The ML-estimated enthalpy of formation ΔH_f of Yb2P5 is -0.97 eV/atom.
The ML-estimated enthalpy of formation ΔH_f of Fe2Sm3Al3O12 is -3.10 eV/atom.
The ML-estimated enthalpy of formation ΔH_f of Mg4Cu3 is -0.11 eV/atom.
The ML-estimated enthalpy of formation ΔH_f of Pd2CS6 is -0.08 eV/atom.